Estimates, from a fitted model

For each compound: ML-estimated band gap [eV]; ML-estimated enthalpy of formation [eV per atom]
BiSCl0.86I0.14 = 1.80 -0.66
MgBiAsO4 = 3.16 -1.8
Nb3I4Br4 = 0.56 -0.9
CdAl4Sb4Se = 1.63 -0.37
Cs2Zn0.12Hg2.88S4 = 2.69 -0.73
Sr2HoTa0.04Nb0.96O6 = 3.91 -3.4
CdGeH2O4 = 4.27 -1.5
Mg(SbSe2)2 = 1.03 -0.58